{"compound": "tetragonal Rb2CaV4O12", "space_group": "I-4, tetragonal", "method": "ML-r2SCAN meta-GGA", "hole mass [m_e]": 11.8}
{"compound": "triclinic Li2ZnPuCl8", "space_group": "P-1, triclinic", "method": "ML-r2SCAN+rVV10", "hole mass [m_e]": 4.2}
{"compound": "Rb5GeSb3", "space_group": "P21/c", "method": "ML-r2SCAN+rVV10", "hole mass [m_e]": 2.42}
{"compound": "cubic Fr2AgRuCl6", "space_group": "Fm-3m, cubic", "method": "ML-r2SCAN+rVV10", "hole mass [m_e]": 3.9}
{"compound": "triclinic Fe2P12Se3S3O48", "space_group": "P-1, triclinic", "method": "ML-r2SCAN+U", "hole mass [m_e]": 18.5}
{"compound": "triclinic Y2U4Tl8Te12Pb2S3", "space_group": "P-1, triclinic", "method": "ML-r2SCAN+rVV10", "hole mass [m_e]": 3.8}
{"compound": "triclinic BaCr10S16", "space_group": "P-1, triclinic", "method": "ML-r2SCAN meta-GGA", "hole mass [m_e]": 4.1}
{"compound": "monoclinic Ag(C8H6ON4S)(PF6)", "space_group": "Cm, monoclinic", "method": "ML-r2SCAN+rVV10", "hole mass [m_e]": 2.81}
{"compound": "tetragonal NaBeNbO4", "space_group": "I-4, tetragonal", "method": "ML-r2SCAN meta-GGA", "hole mass [m_e]": 5.6}
{"compound": "rhombohedral ordered K1.5Cs1.5P", "space_group": "R-3m, rhombohedral", "method": "ML-r2SCAN+rVV10", "hole mass [m_e]": 2.22}
{"compound": "tetragonal YLiTe2", "space_group": "P-421m, tetragonal", "method": "ML-r2SCAN+rVV10", "hole mass [m_e]": 0.54}
{"compound": "LiSrScCl6", "space_group": "P-31c", "method": "ML-r2SCAN+rVV10", "hole mass [m_e]": 4.5}
{"compound": "monoclinic Rb4Ba5Re6Ir4S26", "space_group": "Pc, monoclinic", "method": "ML-r2SCAN+rVV10", "hole mass [m_e]": 4.1}
{"compound": "triclinic C7H8NaF3O4", "space_group": "P-1, triclinic", "method": "ML-r2SCAN+rVV10", "hole mass [m_e]": 14.6}
{"compound": "monoclinic Ba30Br14N15F7", "space_group": "Pm, monoclinic", "method": "ML-r2SCAN+rVV10", "hole mass [m_e]": 5.5}
{"compound": "CuGaCOCl4", "space_group": "P-1", "method": "ML-r2SCAN meta-GGA", "hole mass [m_e]": 25.1}